Estimated by a model fitted to DFT

[ML-estimated r²SCAN+rVV10] stannite Ag2ZnSnS4 (103)/tetragonal BaCu2O2 (100): ideal work of separation (W_sep) = 1 J/m²
[ML-estimated r²SCAN+rVV10] Pbam Ru5Si3(100) on Fm-3m ThN(111): ideal work of separation (W_sep) = 4.46 J/m²
[ML-estimated r²SCAN+rVV10] cubic Si (100)/tetragonal CaHI (001): ideal work of separation (W_sep) = 0.28 J/m²
[ML-estimated r²SCAN+rVV10] Fm-3m Ir(100) on P42/mnm SnO2(101) (remark: this method failed a lab check: work of separation): ideal work of separation (W_sep) = 2.41 J/m²
[ML-estimated r²SCAN+rVV10] orthorhombic CaAg (010)/orthorhombic AuSn4 (010): ideal work of separation (W_sep) = 1.44 J/m²
[ML-estimated r²SCAN+rVV10] tetragonal InGaSb2 (001) [zincblende (100)]/cubic CsF (100): ideal work of separation (W_sep) = 0.35 J/m²
[ML-estimated r²SCAN+rVV10] Pnma BaBr2(001) on F-43m CdSe(111)A: ideal work of separation (W_sep) = 0.4 J/m²
[ML-estimated r²SCAN+rVV10] NaCl-type HoAs (100)/cubic Rb2O (111) (remark: this method failed a lab check: work of separation): ideal work of separation (W_sep) = 0.38 J/m²
[ML-estimated r²SCAN+rVV10] cubic TiN (100)/tetragonal CuAlS2 (103) (remark: this method failed a lab check: work of separation): ideal work of separation (W_sep) = 1.03 J/m²
[ML-estimated r²SCAN+rVV10] cubic LaTe (100)/rock-salt LiF (100) (remark: this method failed a lab check: work of separation): ideal work of separation (W_sep) = 0.29 J/m²
[ML-estimated r²SCAN+rVV10] hexagonal ZrB2 (10-11)/cubic SiC2N4 (100) (remark: this method failed a lab check: work of separation): ideal work of separation (W_sep) = 1.95 J/m²
[ML-estimated r²SCAN+rVV10] rhombohedral SbI3 (10-11)/vacancy-ordered double perovskite Cs2ZrCl6 (100): ideal work of separation (W_sep) = 0.2 J/m²
[ML-estimated r²SCAN+rVV10] trigonal Co2AlSi2 (01-11)/tetragonal WO3 (001) (remark: this method failed a lab check: work of separation): ideal work of separation (W_sep) = 1.15 J/m²
[ML-estimated r²SCAN+rVV10] Nb2O5 (110)–TiN (001) interface (remark: this method failed a lab check: a work of adhesion's change between two substrates): separation work = 1.36 J/m²
[ML-estimated r²SCAN+rVV10] orthorhombic Ti6Ge5 (010)/cubic Nb3Ge (100): ideal work of separation (W_sep) = 3.98 J/m²
[ML-estimated r²SCAN+rVV10] cubic LiBr (100)/spinel ZnRh2O4 (100): ideal work of separation (W_sep) = 0.81 J/m²
[ML-estimated r²SCAN+rVV10] cubic VN (100)/pyrite-type PdSb2 (100): ideal work of separation (W_sep) = 1.13 J/m²
[ML-estimated r²SCAN+rVV10] cubic Mg2Sn (110)/cubic SiGe (110): ideal work of separation (W_sep) = 1.42 J/m²
[ML-estimated r²SCAN+rVV10] cubic MgTe2 (110)/perovskite KMgH3 (110): ideal work of separation (W_sep) = 0.69 J/m²
[ML-estimated r²SCAN+rVV10] Pm-3m Rb3AuO(110) on F-43m InSb(110): ideal work of separation (W_sep) = 0.4 J/m²
[ML-estimated r²SCAN+rVV10] rhombohedral B6As (01-12)/6H SiC (0001)A: ideal work of separation (W_sep) = 3.39 J/m²
[ML-estimated r²SCAN+rVV10] P4/mmm MnIr(110) on P42/mnm Ti2N(210): ideal work of separation (W_sep) = 4.19 J/m²
[ML-estimated r²SCAN+rVV10] cubic TaN (100)/cubic BaSe (100) (remark: this method failed a lab check: work of separation): ideal work of separation (W_sep) = 0.76 J/m²
[ML-estimated r²SCAN+rVV10] hexagonal ZrNi3 (0001)/cubic CdTe (111)A (remark: this method failed a lab check: work of separation): ideal work of separation (W_sep) = 1.7 J/m²
[ML-estimated r²SCAN+rVV10] cubic CaF2 (110)/β-Mg2Si (111): ideal work of separation (W_sep) = 0.94 J/m²
[ML-estimated r²SCAN+rVV10] P4/mmm MnPt(110) on Pnma MoGe2(001): ideal work of separation (W_sep) = 3.23 J/m²
[ML-estimated r²SCAN+rVV10] RuAl(110) on RuSi(110) (caesium chloride structure) (remark: this method has passed no lab check, and failed one on pairs that react): separation work = 4.42 J/m²
[ML-estimated r²SCAN+rVV10] cubic ScAuSn (110)/orthorhombic Ta3N5 (023): ideal work of separation (W_sep) = 1.73 J/m²
[ML-estimated r²SCAN+rVV10] tetragonal Hf3Te2 (001)/orthorhombic La3TaO7 (001) (remark: this method failed a lab check: work of separation): ideal work of separation (W_sep) = 0.48 J/m²
[ML-estimated r²SCAN+rVV10] monoclinic TaAs2 (10-1)/orthorhombic TlI (001) (remark: this method failed a lab check: work of separation): ideal work of separation (W_sep) = 0.44 J/m²
[ML-estimated r²SCAN+rVV10] I-42d ZnGeP2(110) on Fm-3m LiBr(100): ideal work of separation (W_sep) = 0.33 J/m²
[ML-estimated r²SCAN+rVV10] rhombohedral MoB2 (10-14)/monoclinic MnPS3 (001) (remark: this method failed a lab check: work of separation): ideal work of separation (W_sep) = 0.85 J/m²